Surrogate-model predictions

ML-predicted HSE06 gives the P_O substitutional defect adjacent to one Ge atom in place of a host Zr atom in baddeleyite (ZrO2) a binding energy at E_F = the conduction band's bottom of 0.11 eV.